tetragonal Ca3O7Zr2 in I4/mmm, zirconium-site aluminum (Al_Zr), growth conditions giving the lowest defect formation energy
functional: ML-r2SCAN with HSE06 band edges
remark: further charges may be stable
energy of defect formation with the Fermi level at the gap centre: 0.04 eV

monoclinic InLi5S4 in P2_1/m, lithium-site magnesium (Mg_Li), growth conditions giving the lowest defect formation energy
functional: ML-r2SCAN+rVV10 with HSE06 band edges
remark: further charges may be stable
energy of defect formation with the Fermi level at the gap centre: 0.20 eV

orthorhombic Ge4P6Ra3 in Pbcn, radium-site tin (Sn_Ra), growth conditions giving the lowest defect formation energy
functional: ML-r2SCAN+rVV10 with HSE06 band edges
remark: further charges may be stable
energy of defect formation with the Fermi level at the gap centre: 0.77 eV

trigonal BaO6Sb2 in P-31m, antimony-site nitrogen (N_Sb), growth conditions giving the lowest defect formation energy
functional: ML-r2SCAN with HSE06 band edges
remark: further charges may be stable
energy of defect formation with the Fermi level at the gap centre: 6.49 eV

triclinic C12H28O4P2Se4 in P-1, carbon-site boron (B_C), growth conditions giving the lowest defect formation energy
functional: ML-r2SCAN with HSE06 band edges
remark: further charges may be stable
energy of defect formation with the Fermi level at the gap centre: 1.88 eV

monoclinic O3RaTi in C2/c, oxygen-site iodine (I_O), growth conditions giving the lowest defect formation energy
functional: ML-r2SCAN with HSE06 band edges
remark: further charges may be stable
energy of defect formation with the Fermi level at the gap centre: 1.16 eV

cubic Hf2La2O7 in Fd-3m, hafnium-site manganese (Mn_Hf), growth conditions giving the lowest defect formation energy
functional: ML-r2SCAN with HSE06 band edges
remark: further charges may be stable
energy of defect formation with the Fermi level at the gap centre: 0.62 eV

rhombohedral MnS in R3m, native manganese interstitial (Mn_i), growth conditions giving the lowest defect formation energy
functional: ML-r2SCAN with HSE06 band edges
remark: further charges may be stable
energy of defect formation with the Fermi level at the gap centre: 1.53 eV

orthorhombic InK2RbSb2 in Ibam, interstitial beryllium (Be_i)
functional: an ML model of the study of a defect (r2SCAN+rVV10, against HSE06's band edges)
remark: further charges may be stable
defect formation energy for a midgap Fermi level, minimized over the allowed atomic chemical potentials: 1.83 eV

Cd5SeS4 in I-4m2, P on S's site, in the growth that favours it most
functional: ML-r2SCAN+rVV10 with HSE06 band edges
remark: further charges may be stable
energy of defect formation with the Fermi level at the gap centre: 1.11 eV

Zn3BePoTe3 in R3m, interstitial F
functional: an ML model of the study of a defect (r2SCAN+rVV10, against HSE06's band edges)
remark: further charges may be stable
defect formation energy for a midgap Fermi level, minimized over the allowed atomic chemical potentials: 1.40 eV

tetragonal Na7O6V in P4_2/nnm, sodium-site rubidium (Rb_Na)
functional: an ML model of the study of a defect (r2SCAN, against HSE06's band edges)
remark: further charges may be stable
defect formation energy for a midgap Fermi level, minimized over the allowed atomic chemical potentials: 0.58 eV